- monoclinic InO4P (space group C2/c): ML-r2SCAN, quasi-harmonic to first order r²SCAN orientation-averaged coefficient of linear thermal expansion at 300 K 8.5 ppm/K
- amorphous Ta83Ga9I8 oxide: ML-DFT-r2SCAN (remark: a learned potential made the glass) static relative permittivity 17.6
- (0001) rhombohedral CaCd3Hf7N12 surface (space group R-3m): ML-r2SCAN+rVV10 ionization energy 4.03 eV
- amorphous Si–Sn–Hf–O (14.3 at.% Si, 12.7 at.% Sn, 6.3 at.% Hf and 66.7 at.% O): ML-DFT-r2SCAN (remark: a learned potential made the glass) static relative permittivity 9.5
- triclinic AgCa9O23Ta2 (space group P1): ML-DFT-HSE06 estimated energy gap 1.71 eV
- (010) monoclinic AgBSSe surface (space group Cc): ML-DFT-r2SCAN ionization energy 5.67 eV
- orthorhombic Ga6Ge2Ni9Pt9Sc6 (space group Cmcm): ML-DFT-r2SCAN formation enthalpy -0.80 eV/atom
- SrLaMnTaO6 (space group P21): ML-r2SCAN+U effective mass of electrons 4.9 m_e
- rhombohedral GaO8Rh4 (space group R-3m): ML-DFT-HSE06 estimated energy gap 0.00 eV
- tetragonal As4Cd2GeSi (space group I-4): ML-r2SCAN+rVV10 effective hole mass 0.319 m_e
- Te-doped Cu at 800 K: ML-DFT-r2SCAN ΔG_seg (bulk → GB) -0.92 eV
- tetragonal Ge3O4 (space group P4_2/mbc), substitutional F on the O site (FO): ML-DFT-HSE06 (remark: further charges may be stable) E(0/1-) - E_VBM 2.41 eV